Estimated by a model fitted to DFT

{"compound": "monoclinic Ga2O3", "system": "Ge on Ga's site next to W on Ga's site", "method": "ML-HSE06", "remark": "shallow levels aren't counted", "thermodynamic +3/+2 level above the valence band [eV]": 2.07}
{"compound": "monoclinic HfO2", "system": "nearest-neighbor pair of P on the Hf site and a Nb atom occupying a Hf site", "method": "ML-predicted HSE06", "remark": "shallow levels aren't counted", "-1/-2 level, VBM-referenced [eV]": 4.68}
{"compound": "monoclinic ZrO2", "system": "first-neighbour pair formed by a single K atom replacing Zr and substitutional Hf on the Zr site", "method": "ML-estimated HSE06", "remark": "shallow levels aren't counted", "transition level above valence band (+1/-1) [eV]": 1.03}
{"compound": "2H-MoS2", "system": "W on Mo's site next to interstitial Cr", "method": "estimated HSE06", "remark": "shallow levels aren't counted", "(+2/+1) level measured from the valence band maximum [eV]": 0.73}
{"compound": "sapphire (Al2O3)", "system": "Ga at a site normally held by Al next to N occupying one O site", "method": "ML-estimated HSE06", "remark": "shallow levels aren't counted", "0/-1 thermodynamic level (from VBM) [eV]": 2.84}
{"compound": "4H-SiC", "system": "fluorine interstitial beside an aluminum atom occupying a carbon site", "method": "ML-HSE06", "remark": "shallow levels aren't counted", "ε(-1/-2) above the valence band maximum [eV]": 2.27}
{"compound": "wurtzite AlN", "space_group": "P63mc", "system": "nearest-neighbor pair of a Na atom occupying an Al site and an Al atom occupying a N site", "method": "ML-estimated HSE06", "remark": "shallow levels aren't counted", "transition level for +3/+2 relative to the VBM [eV]": 2.06}
{"compound": "alpha-quartz SiO2", "system": "1NN complex of a single As atom replacing Si with P substituting for O", "method": "ML-estimated HSE06", "remark": "shallow levels aren't counted", "ε(+3/+2) above the valence band maximum [eV]": 0.31}
{"compound": "diamond cubic Si", "space_group": "Fd-3m", "system": "single Cu interstitial next to Se at a site normally held by Si", "method": "ML-predicted HSE06", "remark": "shallow levels aren't counted", "transition level above valence band (+1/0) [eV]": 0.89}